Estimated by a model fitted to DFT

Within ML-estimated r²SCAN+rVV10, Fe₂B (101) on top of YH₂ (111) is found to have an ideal work of separation (W_sep) of 2.67 J m⁻².
Within ML-estimated r²SCAN+rVV10, P212121 GeF2(101) on I-42d SiO2(101) is found to have an ideal work of separation (W_sep) of 2.13 J m⁻².
P-3m1 PtSe2(0001) on P63/mmc Co(0001) was studied in ML-estimated r²SCAN+rVV10, where its ideal work of separation (W_sep) equals 1.65 J m⁻².
Within ML-estimated r²SCAN+rVV10, Mo₂N (001) on top of NbB (010) is found to have an ideal work of separation (W_sep) of 4.23 J m⁻².
Within ML-estimated r²SCAN+rVV10, Cu (001) bonded to corundum-type Al₂O₃ (011̄2) (remark: this method failed a lab check: a work of adhesion's change between two substrates) is found to have a separation work of 1.14 J m⁻².
Cd (0001) bonded to KMgF₃ (110) was studied in ML-estimated r²SCAN+rVV10 (remark: this method failed a lab check: a work of adhesion's change between two substrates), where its separation work equals 0.36 J m⁻².
V₂GaC (0001) on top of La₃TaO₇ (100) was studied in ML-estimated r²SCAN+rVV10 (remark: this method failed a lab check: work of separation), where its ideal work of separation (W_sep) equals 0.73 J m⁻².
MgGeAs₂ (110) on top of Bi₂Al₄O₉ (100) was studied in ML-estimated r²SCAN+rVV10, where its ideal work of separation (W_sep) equals 0.73 J m⁻².
Fm-3m SrCl2(111) on Pnnm In4Te3(010) was studied in ML-estimated r²SCAN+rVV10, where its ideal work of separation (W_sep) equals 0.18 J m⁻².
Within ML-estimated r²SCAN+rVV10, Re (0001) on top of trigonal La₂O₃ (011̄1) (remark: this method failed a lab check: work of separation) is found to have an ideal work of separation (W_sep) of 1.36 J m⁻².
Within ML-estimated r²SCAN+rVV10, Mg (0001) bonded to polar orthorhombic hafnia-type HfO₂ (210) (remark: this method failed a lab check: a work of adhesion's change between two substrates) is found to have a separation work of 1.15 J m⁻².
Within ML-estimated r²SCAN+rVV10, hexagonal NbN (101̄0) on top of Ni₃Sn₄ (100) is found to have an ideal work of separation (W_sep) of 2 J m⁻².
Ti₂O (0001) on top of Cr₂O₃ (0001) was studied in ML-estimated r²SCAN+rVV10 (remark: this method failed a lab check: work of separation), where its ideal work of separation (W_sep) equals 4.09 J m⁻².
Nb₅Se₄ (110) on top of ThRh₃ (110) was studied in ML-estimated r²SCAN+rVV10, where its ideal work of separation (W_sep) equals 2.58 J m⁻².
Within ML-estimated r²SCAN+rVV10, Imm2 Cu2GeTe3(101) on P4/mbm YB4(100) is found to have an ideal work of separation (W_sep) of 2.11 J m⁻².
HfC (100) on top of LaInO₃ (001) was studied in ML-estimated r²SCAN+rVV10 (remark: this method failed a lab check: work of separation), where its ideal work of separation (W_sep) equals 2.13 J m⁻².